Surrogate-model predictions

P6/mmm ThIr5(10-10) on P42/mnm RuO2(101) by estimated r2SCAN+rVV10 => work of separation 3.7 J/m²
Fm3̄m CaS(100) on Pbam PbZrO₃(001) by estimated r2SCAN+rVV10 => work of separation 1.6 J/m²